Approximate values: calculated results with some random noise added.

Property: pairing energy (neutral defects, energy released on pairing); system: a sodium–tin defect pair (Na_{i}–Sn_{Si}) in c-Si; approximate DFT-HSE06 value: about 0.28 eV.
For hexagonal ZnS(10-10) [4H polytype]/orthorhombic Cu2MgSiS4(010), the electron barrier from Cu2MgSiS4 into ZnS at the approximate r2SCAN+rVV10 with HSE06 band edges level of theory is about 0.35 eV.
Property: pairing energy (neutral defects, energy released on pairing); system: an indium–chlorine defect pair (In_{Ga}–Cl_{O}) in monoclinic Ga2O3; approximate DFT-HSE06 value: -0.2 eV.
We report the approximate r2SCAN+rVV10 with HSE06 band edges hole barrier from Ag2GeO3 into TiO2 for orthorhombic Ag2GeO3(010)/TiO2(101) [P42/mnm] as about 0.84 eV.
Result for a vacancy–titanium defect pair (V_{Hf}–Ti_{Hf}) in baddeleyite-type HfO2 (remark: Ti_Hf–v_Hf(-4) may not be converged; Ti_Hf–v_Hf can rearrange into a lower defect), approximate DFT-r2SCAN level, lowest energy found at a separation of 4.54 Å relative to the nearest-neighbor pair (charge state -4): about 0.7 eV.
We report the approximate DFT-HSE06 pairing energy (neutral defects, energy released on pairing) for N on O's site next to N on O's site in α-Al2O3 (R-3c) as about 1.3 eV.
Note that the approximate DFT-r2SCAN 3D migration energy Em (upper bound) for vacancy-mediated magnesium diffusion on the tantalum sublattice in WC-type TaN (P-6m2) is about 4.45 eV.
For the pairing energy (neutral defects, energy released on pairing) for a silicon–chlorine defect pair (Si_{Zr}–Cl_{O}) in monoclinic ZrO2, the approximate DFT-HSE06 value is about 1.3 eV.
